ML-r²SCAN with HSE06's shift gives a-Hf0.41Sc0.35Si0.24O1.825 (remark: a learned potential made the glass; this method failed a lab check) an estimated Tauc-plot optical bandgap of 5.69 eV.
ML-DFT (r2SCAN) predicts that Sr8Ca4Ta4Sb2O27 in C2/c has an electronic dielectric constant of 3.83.
ML-r²SCAN+rVV10 with HSE06 band edges predicts that the cubic KMgF3(100)/post-perovskite CaPtO3(110) heterojunction has a VBM of KMgF3 relative to CaPtO3 of -3.82 eV.
ML-DFT (PBEsol) predicts that a (10-12) slab of BaC6H in P6_3/mmc has an E_vac − EF of 2.87 eV.